Output of a DFT surrogate for real and hypothetical materials.

* BSb in No. 216, (110) surface plane: ML-r2SCAN+rVV10 ionisation energy 4.88 eV
* SnHfCa$_{2}$N$_{4}$ in No. 10, (11$\bar{4}$) surface plane: ML-DFT (r2SCAN) ionisation energy 3.72 eV
* Be23CrO24 in P3m1, (01-11) surface: ML-DFT (r2SCAN) ionisation energy 3.29 eV
* VInO$_{4}$ in No. 141, (112) surface plane: ML-DFT (r2SCAN) ionisation energy 7.96 eV
* SrAgTaS4 in P21/m, (31-1) surface: ML-r2SCAN+rVV10 ionisation energy 6.02 eV
* GdHCl$_{2}$ in No. 11, (100) surface plane: ML-r2SCAN+rVV10 ionisation energy 7.49 eV
* MnSbI$_{4}$ in No. 12, (001) surface plane: ML-r2SCAN+rVV10 ionisation energy 5.80 eV
* KMg2(AlF4)F4 in C2/m, (001) surface: ML-DFT (r2SCAN) ionisation energy 6.94 eV
* Zn$_{3}$Rb$_{2}$Se$_{4}$ in No. 72, (001) surface plane: ML-r2SCAN+rVV10 ionisation energy 2.79 eV
* LiNaB$_{2}$C$_{2}$ in No. 164, (10$\bar{1}$2) surface plane: ML-r2SCAN+rVV10 ionisation energy 2.97 eV
* Cu$_{2}$CaGeS$_{4}$ in No. 154, (01$\bar{1}$2) surface plane: ML-DFT (r2SCAN) ionisation energy 5.23 eV
* BaMgGeO$_{4}$ in No. 62, (100) surface plane: ML-DFT (r2SCAN) ionisation energy 4.60 eV
* ZrHfSe$_{2}$S$_{2}$ in No. 58, (121) surface plane: ML-DFT (r2SCAN) ionisation energy 6.12 eV
* Mn$_{3}$K$_{2}$Br$_{8}$ in No. 12, (100) surface plane: ML-r2SCAN+U ionisation energy 5.39 eV
* Ga$_{15}$Zn$_{8}$BO$_{32}$ in No. 166, (01$\bar{1}$5) surface plane: ML-DFT (r2SCAN) ionisation energy 6.33 eV
* CdBe2Te3 in Cc, (010) surface: ML-r2SCAN+rVV10 ionisation energy 5.53 eV
* AlInSeS$_{2}$ in No. 36, (010) surface plane: ML-DFT (r2SCAN) ionisation energy 6.82 eV
* In$_{3}$Zn$_{2}$Ti$_{3}$MgN$_{9}$ in No. 2, (001) surface plane: ML-DFT (r2SCAN) ionisation energy 5.07 eV
* FeSnRuPbO8(010) in P21/c: ML-r2SCAN+U ionisation energy 6.82 eV
* Er$_{2}$GeS$_{5}$ in No. 44, (100) surface plane: ML-DFT (r2SCAN) (remark: 4f levels left out) ionisation energy 6.16 eV
* NbPrNaKO$_{5}$ in No. 129, (110) surface plane: ML-DFT (r2SCAN) (remark: 4f levels left out) ionisation energy 4.71 eV
* AlZnSbTe in No. 156, (01$\bar{1}$2) surface plane: ML-r2SCAN+rVV10 ionisation energy 5.18 eV
* HgCu$_{2}$SiTe$_{4}$ in No. 121, (001) surface plane: ML-DFT (r2SCAN) ionisation energy 4.76 eV
* ZnCu$_{2}$GeSe$_{4}$ in No. 121, (001) surface plane: ML-DFT (r2SCAN) ionisation energy 4.82 eV